At the ML-DFT-r2SCAN level, SrIrAuGa$_{2}$ (P4/nmm) shows a formation energy of -0.64 eV per atom.